Machine-learning estimates for materials that may not exist

When ordered Sr₀.₇₅Ca₂.₂₅Ag₂O₄ (R3̄m, #166) is calculated with ML-r2SCAN, the r2SCAN electronic dielectric constant is 4.3.
When BaYHfAsO₆ (C2, #5) is calculated with ML-HSE06, the clamped-ion dielectric permittivity ε(∞) is 3.8.
We ran ML-r2SCAN on C5H6O3 (P21/c) and found that its r2SCAN electronic dielectric constant is 2.6.
We ran ML-r2SCAN on Ag3CuMgPdAl4Se2P8 (P1) and found that its r2SCAN electronic dielectric constant is 13.